# Output of a DFT surrogate for possibly hypothetical materials (not calculations)

Ca2In9Ag5Te6As8 [Pm] by ML-r2SCAN+rVV10 and r2SCAN => electron polaron mass 0.08 m_e
Ba3GeO (010) on rhombohedral BaTiO3 (11-20) by ML-r2SCAN+rVV10 with HSE06 band edges => conduction offset (film less substrate) 0.4 eV
O7P4 [P-1] by ML-r2SCAN + SOC => conduction spin splitting 0 meV
BF5Ge [Cc] by ML-r2SCAN+rVV10 => longitudinal sound speed 3.0 km/s
Ga4GeO8 (20-1) covered by Ac (111) by ML-r2SCAN+rVV10 => shortest distance across 2.4 Å
Zr6GeSi2 [P-62m] by ML-r²SCAN => wavelength (dip in reflectance) 444 nm
As2KO8Ta [C2/m] by ML-r2SCAN shifted to the HSE06 gap => direct absorption at 589 nm 0 per μm
CaP4S12Sr [P-1] by ML-HSE => volume 24 Å³ per atom
Ba4Cu2Sr3Te9 [P2/m] by ML-r2SCAN+rVV10 shifted to the HSE06 gap => onset of direct absorption at 1 per μm 1.1 eV
Cr2Mg3Mn2N8Zn3 [P3m1] by ML-r²SCAN => elastic constant (C11) 308 GPa
CuORu3 [Cmcm] by ML-r²SCAN => Young's modulus 275 GPa
C15H18N2O5 [P-1] by ML-r²SCAN => electron mass (along c) 5 m_e
LiRbNa2HfSe4 [P2] by ML-r2SCAN+rVV10 shifted to the HSE06 gap => efficiency of an ideal solar cell 0.5 μm thick by direct absorption 1 %
CuAu(101) on Mo2N(101) (anti-anatase structure) by ML-r2SCAN+rVV10 (remark: this method failed a lab check) => work of adhesion (at most twice the metal's surface energy) 2.6 J/m²
Yb3Ge7C12O2 [R-3m] by ML-r²SCAN => longitudinal sound speed 6.4 km/s
Mo3NNi3 [Fd-3m] by ML-r²SCAN => widest phonon gap 204 cm-1
F3Ir [R-3c], interstitial Li atom, in the growth environment that most promotes this defect by ML-r2SCAN with HSE06 band edges (remark: further charges may be stable) => formation energy with Fermi level at valence band top (charge 0) 3.2 eV
Co2Ir3La2RhY4 [P21/c] by ML-r²SCAN => colour CIELAB (L*) 77
Ag2SSe2Sn [Cmc21] by ML-r2SCAN+rVV10 => elastic constant (C33) 76 GPa
AlBa2TiZn2 [Pmmm] by ML-r²SCAN => permittivity at 633 nm (ε1) -2
SrAgAs [C2/m] by ML-r2SCAN+rVV10 => interband ε2 (1 eV) 3.4
As4Ba3Zn2 [C2/m] by ML-r2SCAN+rVV10 => volume 28 Å³ per atom
CaZnF4 [I41/amd], Zn vacancy by ML-HSE (remark: further charges may be stable) => transition level below conduction band (0/-1) 5.6 eV
Y2Sc4Ga12H3Ir3 [Amm2] by ML-r²SCAN => permittivity at 633 nm (ε1) 7